HoHg (100)/As2Se3 (010) by ML-r2SCAN+rVV10 with HSE06 band edges (remark: this method failed a lab check; 4f levels left out) → n-type Schottky barrier 1.17 eV
amorphous Ge14Te60Se26 by ML-r2SCAN+rVV10 (remark: a learned potential made the glass) → Young's modulus of elasticity 17.6 GPa
a-SiO2/a-HfO2 (oxide layer: 75% Ta + 25% La) by ML-r2SCAN (remark: a learned potential made the glass; this method failed a lab check; the HfO2 is largely crystalline) → threshold voltage shift -0.264 V
HgMgSi2As4 [I-4], B on Si's site, in the growth that favours it most by ML-r2SCAN with HSE06 band edges (remark: further charges may be stable) → E_form (EF at midgap) 1.34 eV
interface of β-Rh0.25Lu0.25Ga1.5O3 with β-Al0.25In0.5Ga1.25O3, (010) orientation, at the in-plane lattice constant of β-In0.25Ga1.75O3 by an ML model of a dielectric-dependent hybrid + spin-orbit coupling (remark: this method failed a lab check) → valence band lineup (β-Rh0.25Lu0.25Ga1.5O3 measured from β-Al0.25In0.5Ga1.25O3) 0.04 eV
(10-1) zinc gallate surface [P2_1/m] by an ML model of the study of adsorption in HSE06 (starting from r2SCAN's structures) → HSE06 ΔE_ads(F) 1.98 eV
Sr3In3Sn2 [Cmcm] by ML-r2SCAN → estimated VBM–CBM gap 0.00 eV
SrCoIn4 [Pmma] by ML-r2SCAN → estimated VBM–CBM gap 0.00 eV
(110) CuP2N3 surface [Cmcm], from the bulk band edges by ML-r2SCAN+rVV10 → ionization energy 5.51 eV
La2Pt2Si [Cc] by ML-r2SCAN → formation energy per atom -1.18 eV per atom
CaSn0.25Ti0.75O3/K0.5Na0.5Ta0.5Nb0.5O3 on La0.5Bi0.5In0.5Lu0.5O3(001) by an ML model of a dielectric-dependent hybrid + spin-orbit coupling (remark: this method failed a lab check) → conduction band lineup (K0.5Na0.5Ta0.5Nb0.5O3 measured from CaSn0.25Ti0.75O3) -0.46 eV
Pb2HfTiO6 [R3], Ag on O's site, in the growth that favours it most by ML-r2SCAN with HSE06 band edges (remark: further charges may be stable) → E_form (EF at midgap) 2.68 eV
Sc2Mg6Hf [P-31m] by ML-r2SCAN → estimated VBM–CBM gap 0.00 eV
Be10Cd5TeSe2S12 [P1] by ML-r2SCAN → bulk modulus 76 GPa
a-SiO2/a-HfO2 (oxide layer: 75% Li + 25% Be) by ML-r2SCAN (remark: a learned potential made the glass; this method failed a lab check; the HfO2 is largely crystalline) → threshold voltage shift -0.677 V
Cs2NiO3 [Pbcm] by ML-r2SCAN+U → bulk modulus 29.6 GPa